Machine-learning estimates, not calculations

{"compound": "monoclinic ZrO2", "space_group": "P21/c", "system": "F_i-O_i complex", "method": "ML-estimated HSE06", "remark": "shallow levels aren't counted", "ε(-1/-3) − E_V [eV]": 2.6}
{"compound": "β-Ga2O3", "space_group": "C2/m", "system": "F in place of one O atom paired with Te at an O site", "method": "surrogate HSE06", "remark": "shallow levels aren't counted", "thermodynamic charge transition level (+5/+3) from the valence band [eV]": 0.6}
{"compound": "m-HfO2", "system": "Nb_Hf substitutional defect and a single F interstitial on neighbouring sites", "method": "ML-predicted HSE06", "remark": "shallow levels aren't counted", "(0/-1) level measured from the valence band maximum [eV]": 3.97}